Properties predicted by machine learning for possibly hypothetical materials (not calculations).

According to ML-r²SCAN, Co6ZnIn5 in Cmmm has an ε_2^inter(3 eV) of 10.4.
According to ML-r²SCAN, Ca2Pd3RhSn4 in P-4m2 has an ε_2^inter(3 eV) of 5.84.